Estimates from a network trained on simulations for possibly hypothetical materials.

formula & space group & system & functional & remark & ionization potential [eV] \\
\hline
Fe1 Li6 O4(10-10) surface & No. 186 & from the bulk band edges & ML-hybrid DFT (HSE06) & - & 2.98 \\
Cd1 S2 Zn1(001) surface & No. 122 & from the bulk band edges & ML-r2SCAN+rVV10 & - & 5.95 \\
Cd1 Na1 Sb1(001) surface & No. 62 & from the bulk band edges & ML-r2SCAN+rVV10 & - & 3.35 \\
Cr2 Cs1 F11 Sr2(001) surface & No. 139 & from the bulk band edges & ML-r2SCAN+U & - & 6.07 \\
O2 Sn1(010) surface & No. 14 & from the bulk band edges & ML-hybrid DFT (HSE06) & - & 8.92 \\
Co3SnO8 & P63mc & (10-10) surface, from the bulk band edges & ML-hybrid DFT (HSE06) & - & 8.25 \\
Li2 Ni23 O24(001) surface & No. 10 & from the bulk band edges & ML-hybrid DFT (HSE06) & - & 5.42 \\
Lu2 O4 Sr1(001) surface & No. 62 & from the bulk band edges & ML-DFT (r2SCAN) & - & 5.47 \\
Cr1 Ho3 O6(01-15) surface & No. 148 & from the bulk band edges & ML-DFT (r2SCAN) & 4f levels left out & 5.08 \\
Ca1 O5 P1 Sc1(001) surface & No. 15 & from the bulk band edges & ML-DFT (r2SCAN) & - & 6.66 \\
F6 Rb3 Sc1(311) surface & No. 225 & from the bulk band edges & ML-DFT (r2SCAN) & - & 7.11 \\
B2 O3(102) surface & No. 14 & from the bulk band edges & ML-hybrid DFT (HSE06) & - & 9.52 \\